{"compound": "MnCoPt", "space_group": "P-3m1", "method": "ML-r2SCAN meta-GGA", "estimated band gap [eV]": 0.00}
{"compound": "MgFeZr4O10", "space_group": "Amm2", "system": "(001) surface", "method": "ML-r2SCAN meta-GGA", "ionization potential [eV]": 3.96}